Machine-learning estimates, not calculations

compound	functional	remark	work of separation [J/m²]
Pm-3m YMg(111) on I4/mcm Zr2Ni(110)	surrogate r2SCAN+rVV10	-	3.17
BaI2(001) [Pnma]/BaTiO3(210) [P4mm] interface	surrogate r2SCAN+rVV10	-	0.99
Al(111) on VN(001) (rock salt structure)	surrogate r2SCAN+rVV10	this method has passed no lab check, and failed one on pairs that react	1.44
Fm-3m SrTe(100) on P42/mnm SnO2(101)	surrogate r2SCAN+rVV10	-	1.31
Sr(001)/LaB6(111) (calcium hexaboride type) stack	surrogate r2SCAN+rVV10	this method has passed no lab check, and failed one on pairs that react	1.28
Zn(0001) [P63/mmc]/SrZn2As2(10-11) [P-3m1] interface	surrogate r2SCAN+rVV10	this method failed a lab check: work of separation	0.85
TmMg(110) [Pm-3m]/NiSi2(111) [Fm-3m] interface	surrogate r2SCAN+rVV10	-	2.97
Ti2N(110) [P42/mnm]/NiAl(110) [Pm-3m] interface	surrogate r2SCAN+rVV10	-	3.39
Zr5Al3C(0001) [P63/mcm]/Cs2Se3(110) [Cmc21] interface	surrogate r2SCAN+rVV10	this method failed a lab check: work of separation	2.21
Ho(10-11) [P63/mmc]/Cu15Si4(110) [I-43d] interface	surrogate r2SCAN+rVV10	-	3.3
Sn(110) [I41/amd]/PtSb(10-10) [P63/mmc] interface	surrogate r2SCAN+rVV10	-	1.17
Pt3Sn(111)/MgF2(110) (rutile type) stack	surrogate r2SCAN+rVV10	this method failed a lab check: a work of adhesion's change between two substrates	0.52
VN(100) [Fm-3m]/SmRh(100) [Pm-3m] interface	surrogate r2SCAN+rVV10	-	2.81
BaNb4O6(001) [P4/mmm]/Ca4Sb2O(001) [I4/mmm] interface	surrogate r2SCAN+rVV10	this method failed a lab check: work of separation	0.93
LaMg(110) [Pm-3m]/TaN(11-20) [P-62m] interface	surrogate r2SCAN+rVV10	-	3.05
Sb2Te3(0001) [R-3m]/MgAl2O4(111) [Fd-3m] interface	surrogate r2SCAN+rVV10	-	0.9